orthorhombic BaLaAgSe3 [Cmcm, orthorhombic], Zr incorporated on the La sublattice, at the allowed chemical potentials that minimize its formation energy
functional: ML-r2SCAN+rVV10 with HSE06 band edges
remark: further charges may be stable
formation energy ΔE_f with the Fermi level at the center of the bandgap: 0.9 eV

La0.5Bi0.5Sc0.25Lu0.75O3/YIn0.5Lu0.5O3 heterojunction grown on La0.5Bi0.5Ga0.25Sc0.75O3(001)
functional: an ML model of a dielectric-dependent hybrid with spin–orbit coupling
remark: this method failed a lab check
valence band step from YIn0.5Lu0.5O3 to La0.5Bi0.5Sc0.25Lu0.75O3: 0.7 eV